We used a machine-learned model to estimate what the named method would give for every value below; these are not calculations or measurements. Some random noise has been added.

For the interface segregation energy (referenced to the dopant inside the semiconductor, negative if the best interface site attracts it) of one Al atom in an interstitial position at the interface that Si(111) forms with Rh (remark: an idealized interface), ML-predicted r2SCAN yields -2.60 eV.
For the complex formed when an interstitial Hf atom joins a monovacancy with two Se substituted in its first shell in silicon, the neutral-interstitial binding energy expected from ML-predicted HSE06 is about 2.5 eV.
For the interfacial dopant segregation energy of La5Si3 on Ge(111) with N at an interstitial site at the interface (remark: an idealized interface), ML-predicted r2SCAN yields -4.2 eV.
In the case of the 1NN complex of a single Ba atom replacing Hf with the Sc-on-Hf substitution in HfO2 (Pca21), the association energy (energy released on pairing, with all species neutral) from ML-predicted HSE06 is 0.22 eV.
System: the Zr-on-W substitution as a nearest neighbour of one Nb atom adsorbed on the sheet in monolayer WSe2; functional: ML-predicted HSE06; pair binding energy (energy of the isolated neutral defects minus that of the neutral pair): 1.4 eV.
System: an extra Cl atom between lattice sites at the Cr/Si(111) interface (remark: an idealized interface); functional: ML-predicted r2SCAN; segregation energy (dopant energy at the best interface site minus that inside the semiconductor): -3.23 eV.
Within the ML-predicted r2SCAN approximation, the bulk-to-interface segregation energy for the Cr3Si/Si(001) interface with Sb on the Si sublattice (remark: an idealized interface) takes the value -0.5 eV.
When substitutional Zn in the interfacial region of Cr (bcc)/Ge(001) (remark: an idealized interface) is treated with ML-predicted r2SCAN, the dopant segregation energy is -0.7 eV.
We report the ML-predicted HSE06 pairing energy (isolated neutral defects minus neutral pair, positive if bound) for the nearest-neighbour pair of an extra Au atom between lattice sites and H substituting for C in 4H-SiC as 4.4 eV.
Applied to Bi on the Ce sublattice adjacent to the F_i defect in CeO2 (Fm-3m), ML-predicted HSE06 gives the pair stabilization energy (energy saved by combining two neutral defects into a neutral complex) as about 2.8 eV.
Q: What is the ML-predicted HSE06 binding energy for the 1NN complex of the Ag-on-Ga substitution with Cl occupying one As site in GaAs (F-43m) (remark: all defects neutral)? A: 2.1 eV.
The value we adopt for the ML-predicted HSE06 pair stabilization energy (energy saved by combining two neutral defects into a neutral complex) of the first-neighbour pair formed by Mg at a site normally held by B and the Zr-on-B substitution in cubic BN is 4.3 eV.
With the ML-predicted HSE06 functional, the neutral complex binding energy for a complex of Au on the In sublattice and the O monovacancy at nearest-neighbour separation in InGaZnO4 (P2/m) works out to 3.1 eV.
The ML-predicted r2SCAN value of the relaxed interfacial work of separation for a film of Au(111) on Y2SiO5(-111) (X2 oxyorthosilicate structure) with 5.3 S atoms per square nanometre at the interface (remark: not checked against measurements) is about 0.2 J/m2.
For a defect pair in HfSiO4 with one Pt atom in place of a host Hf atom next to Sb substituting for O (remark: all defects neutral), ML-predicted HSE06 gives the defect-pair binding energy as 4.99 eV.
Modelling a complex of As substituting for W and a vacancy left by a missing W atom at nearest-neighbour separation in monolayer WSe2 with ML-predicted HSE06, one finds that the pair dissociation energy (energy needed to split the neutral pair into isolated neutral defects) is 0.54 eV.
ML-predicted r2SCAN | the N interstitial placed at the VRh3 (relaxed from COD 1523066)-on-Si(111) interface (remark: an idealized interface) | interfacial dopant segregation energy | -1.22 eV
What does ML-predicted HSE06 give for the neutral-pair binding energy (positive when the pair is more stable than its separate neutral parts) of Al substituting for Ge and the Pt_Ge substitutional defect on neighbouring sites in Ge? about 0.24 eV.
